# Estimates from a network trained on simulations for real and hypothetical materials (not first-principles results)

## cubic BaO(100) on top of orthorhombic Sr2Sn(001)
ML-r²SCAN+rVV10 results
remark: this method failed a lab check
work of separation (WoS): 0.63 J/m²

## lanthanum zinc antimonide La5Zn2Sb2 (Cmce, orthorhombic)
ML-DFT-r2SCAN results
compression modulus: 47.7 GPa

## Fe4Mo9P3Ru2 (P-3m1, trigonal)
ML-DFT-r2SCAN results
remark: without LO-TO splitting
top zone-centre optical mode: 377 1/cm

## Pt2Ga3 on AlAs(001)
ML-r²SCAN with HSE06 band edges results
remark: this method failed a lab check
n-type barrier height: 0.97 eV

## hexagonal BN(0001)/orthorhombic SrCaSi(001) junction
ML-r²SCAN+rVV10 with HSE06 band edges results
ΔE_v (BN relative to SrCaSi): -4.22 eV

## Sr2Mn2OSe2F2 (I4/mmm, tetragonal)
ML-DFT-HSE06 results
high-frequency dielectric constant: 4.56

## Co(NH3)2C2O4 (C2/c)
ML-r²SCAN+U+rVV10 results
hole effective mass m_h*: 12.4 m₀

## magnesium cadmium telluride MgCd3Te4 (P-4m2, tetragonal), interstitial cadmium
ML-r²SCAN+rVV10 with HSE06 band edges results
remark: further charges may be stable
(+/0) level relative to the valence band maximum: 1.62 eV